formula; space group; case; theory; result
tetragonal Na6La2Ce4PaAsS16; I4/m; -; ML-GW (G0W0@r2SCAN); predicted bandgap 1.66 eV
C20H15Cl3Te; P-1; -; ML-r2SCAN+rVV10; ΔEf -0.03 eV per atom
tetragonal Sr8InAl11O24Se2; P-4; -; ML-r²SCAN; ΔEf -3.15 eV per atom
orthorhombic Sc2Ti2Si3; Cmcm; Ti and Si on each other's sites, charge: 0; ML-r²SCAN; swap energy ΔE_swap for two nearby atoms 2.98 eV